{"formula": "W(Y) alloy at 600 K", "xc": "ML-r²SCAN", "Gibbs free energy of grain boundary segregation [eV]": -1.87}
{"formula": "Cu(Mg) alloy at 600 K", "xc": "ML-r²SCAN", "Gibbs free energy of grain boundary segregation [eV]": -0.46}
{"formula": "Ag(F) alloy at 650 K", "xc": "ML-r²SCAN", "Gibbs free energy of grain boundary segregation [eV]": -0.61}
{"formula": "W(V) alloy at 600 K", "xc": "ML-r²SCAN", "Gibbs free energy of grain boundary segregation [eV]": -0.18}
{"formula": "Li in Cu at 500 K", "xc": "ML-r²SCAN", "Gibbs free energy of grain boundary segregation [eV]": -0.25}
{"formula": "Ni(H) alloy at 500 K", "xc": "ML-r²SCAN", "Gibbs free energy of grain boundary segregation [eV]": -0.29}
{"formula": "Tl in Al at 900 K", "xc": "ML-r²SCAN", "Gibbs free energy of grain boundary segregation [eV]": -0.73}
{"formula": "In in Rh at 400 K", "xc": "ML-r²SCAN", "Gibbs free energy of grain boundary segregation [eV]": -0.56}